# Neural-network predictions for materials that may not exist (not simulated directly)

ML-DFT (r2SCAN) gives a neutral Sn vacancy in CeSn3O8 (Immm) (Sn-rich) an E_form of 10.98 eV.
ML-r2SCAN+rVV10 with HSE06 band edges gives 1L SnO supported on Os(0001) (remark: this method failed a lab check) a Schottky barrier height for electrons of 1.72 eV.
ML-r2SCAN+rVV10 with HSE06 band edges predicts that NiAl(110)/Hf-terminated SrHfO3(101) (orthorhombic perovskite structure) has a Schottky barrier height for electrons of 2.50 eV.
ML-r2SCAN+rVV10 with HSE06 band edges predicts that 1L GeS supported on NbC(100) (remark: this method failed a lab check) has a Schottky barrier height for electrons of 0.56 eV.
ML-DFT (r2SCAN) gives a neutral Au vacancy in Au3Zr (Pmmn) (Au-rich) an E_form of 1.03 eV.
ML-HSE06 + spin-orbit coupling predicts that the junction between InxGa1−xAs (x = 0.125) and GaAs1−xSbx (x = 0.25), pseudomorphic on InP(001) (remark: this method failed a lab check) has a conduction band lineup (GaAs0.75Sb0.25 measured from In0.125Ga0.875As) of 0.15 eV.
ML-DFT (r2SCAN) predicts that NaMgAs (No. 129) has a ΔE_f of -0.80 eV/atom.
ML-r2SCAN+U predicts that MnSc2CrO6 (No. 14) has a m_e* of 3.4 m0.
ML-r2SCAN+rVV10 predicts that C4H8Cs2N8O10 (No. 2) has a valence-band hole effective mass of 15.5 m0.
ML-DFT (r2SCAN) gives Ta5Fe2Si (I4/mcm) a bulk modulus B of 208 GPa.
ML-HSE06 + spin-orbit coupling gives the junction between In0.125Ga0.875As0.1875P0.8125 and In0.5625Ga0.4375As0.8125P0.1875, pseudomorphic on GaAs0.5P0.5(110) (remark: this method failed a lab check) a valence band lineup (In0.125Ga0.875As0.1875P0.8125 measured from In0.5625Ga0.4375As0.8125P0.1875) of -0.65 eV.
ML-DFT (PBEsol) gives the (331) surface of VMoTc2 (Fm-3m) a work function Φ of 4.46 eV.
ML-hybrid DFT (HSE06) predicts that an As_{Si} center in YSi3As5 (No. 19) (remark: further charges may be stable) has a (0/-1) acceptor level above the valence band of 0.84 eV.
ML-DD-RSH-CAM gives a B_{O} center in fresnoite (Ba2TiSi2O8) (remark: further charges may be stable) a (+1/0) donor level above the valence band of 4.92 eV.
ML-DFT (r2SCAN) predicts that amorphous P94Si6 oxynitride with 49% N (remark: a learned potential made the glass) has a low-frequency dielectric constant of 6.44.
ML-r2SCAN+rVV10 with HSE06 band edges gives the monoclinic Ca3WO6(010)/cubic PbSe(110) heterojunction a valence band lineup (Ca3WO6 measured from PbSe) of -3.05 eV.
ML-DFT (r2SCAN) predicts that Mo with Cd in solid solution (600 K) has a grain boundary segregation free energy of -1.01 eV.
ML-r2SCAN+rVV10 gives TiN(001) on LaOBr(001) (matlockite structure) (remark: this method failed a lab check) a W_sep of 0.32 J m-2.
ML-r2SCAN with HSE06 band edges predicts that TaGe2 on β-Ga2O3(-201) (remark: this method failed a lab check) has a Schottky barrier height for electrons of 0.28 eV.
ML-r2SCAN+rVV10 gives melt-quenched amorphous TeNbTiOx (Te:Nb:Ti = 80:13:7) (remark: a learned potential made the glass) a formation energy E_f of -1.48 eV/atom.
ML-r2SCAN with HSE06 band edges gives HfN deposited on InAlAs2(001) (remark: this method failed a lab check) a Schottky barrier height for electrons of 0.64 eV.
ML-HSE06 + spin-orbit coupling gives the junction between InxAl1−xAs (x = 0.5625) and AlP, pseudomorphic on GaAs(001) (remark: this method failed a lab check) a conduction band lineup (AlP measured from In0.5625Al0.4375As) of -0.34 eV.
ML-DFT (r2SCAN) gives amorphous Zn48Ag28Si24 oxide (remark: a learned potential made the glass) a low-frequency dielectric constant of 11.1.
ML-r2SCAN+rVV10 with HSE06 band edges predicts that Ir(001) on AlN(10−10) (wurtzite structure) has a Schottky barrier height for electrons of 3.44 eV.
ML-r2SCAN+rVV10 gives rhombohedral KYS2(0001)/hexagonal SrIn2P2(0001) (remark: this method failed a lab check) a W_sep of 0.36 J m-2.
ML-DFT (r2SCAN) predicts that TlGaO2 (R32) has a G of 25.9 GPa.
ML-r2SCAN+rVV10 predicts that C14H7F4BrI (No. 2) has an estimated bandgap energy of 2.80 eV.
ML-r2SCAN with HSE06's shift predicts that melt-quenched amorphous Si0.67Mg0.33Ox (remark: a learned potential made the glass; this method failed a lab check) has an estimated E_g (Tauc) of 6.23 eV.
ML-RPBE predicts that Fe4Pt5Zn (0 1 0) (No. 12) has a hydrogen adsorption energy calculated with the RPBE functional of -0.35 eV.
ML-DFT (r2SCAN) gives LaPtAl3 (I4mm) an estimated bandgap energy of 0.00 eV.
ML-r2SCAN+rVV10 gives melt-quenched amorphous Al0.73Mg0.22Y0.05Ox (remark: a learned potential made the glass) a density ρ of 3.21 g cm⁻³.
ML-r2SCAN+U and HSE06 predicts that Ca5MnBeF14 (R-3m) has a high-frequency dielectric constant ε_∞ of 2.12.